Machine-learning estimates, not calculations

compound  theory  remark  W_sep [J/m²]
NiGe (101) [Pnma]/ZrW2 (110) [Fd-3m] junction  ML-r2SCAN+rVV10  -  4.3
Pcca BiGaO3(010) on R-3c IrF3(01-12)  ML-r2SCAN+rVV10  -  0.8
ZrAl3 (001) [I4/mmm]/K (100) [Im-3m] junction  ML-r2SCAN+rVV10  -  0.9
HfN (100) [Fm-3m]/As (0001) [R-3m] junction  ML-r2SCAN+rVV10  -  1.3
CuTe (001) [Pmmn]/CuAlS2 (110) [I-42d] junction  ML-r2SCAN+rVV10  this method failed a lab check: work of separation  0.2
Re (0001) on a cubic perovskite-structured SrVO3 (110) substrate  ML-r2SCAN+rVV10  this method has passed no lab check, and failed one on pairs that react  1.6
LaZn (100) [Pm-3m]/Sr3Ti2O7 (001) [I4/mmm] junction  ML-r2SCAN+rVV10  this method failed a lab check: work of separation  1.6
ZrNi3 (10-11) [P6_3/mmc]/TiSe2 (0001) [P-3m1] junction  ML-r2SCAN+rVV10  -  2
Ni2Si (100) [Pnma]/NbPd3 (001) [I4/mmm] junction  ML-r2SCAN+rVV10  -  4.2
Fm-3m Rh(111) on Pm-3m Ti3AlN(110)  ML-r2SCAN+rVV10  -  5.7
Dy (0001) [P6_3/mmc]/CaZn2As2 (10-11) [P-3m1] junction  ML-r2SCAN+rVV10  this method failed a lab check: work of separation  1.7
P-6m2 MoP(10-10) on Pm-3m PdCu3(110)  ML-r2SCAN+rVV10  -  3
NbN (100) [Fm-3m]/Li3TaO4 (001) [C2/c] junction  ML-r2SCAN+rVV10  this method failed a lab check: work of separation  2.4
HoS (100) [Fm-3m]/Nb3Au (100) [Pm-3n] junction  ML-r2SCAN+rVV10  -  2.2
ZrB12 (110) [Fm-3m]/GdAlO3 (100) [Pnma] junction  ML-r2SCAN+rVV10  this method failed a lab check: work of separation  2.5
Pb (100) [Fm-3m]/SiO2 (100) [P4_12_12] junction  ML-r2SCAN+rVV10  this method failed a lab check: work of separation  1.4
CuNbO3 (110) [C2/m]/YF3 (010) [Pnma] junction  ML-r2SCAN+rVV10  -  0.8
WC (11-20) [P-6m2]/TbTe (100) [Fm-3m] junction  ML-r2SCAN+rVV10  -  2.1
Ir4Si5 (001) [P2_1/m]/NbN (10-10) [P-6m2] junction  ML-r2SCAN+rVV10  -  2.7
Ca (110) [Fm-3m]/CoB (210) [Pnma] junction  ML-r2SCAN+rVV10  -  2.6
CaAg (001) [Cmcm]/SiB3 (110) [Imma] junction  ML-r2SCAN+rVV10  this method failed a lab check: work of separation  2.3
InGaO3 (0001) [P6_3/mmc]/CaPdF6 (01-12) [R-3] junction  ML-r2SCAN+rVV10  -  0.8
Ni3Se2 (01-12) [R32]/CuTe (001) [Pmmn] junction  ML-r2SCAN+rVV10  -  0.3
Pm (0001) [P6_3/mmc]/V3Si (111) [Pm-3n] junction  ML-r2SCAN+rVV10  -  3.4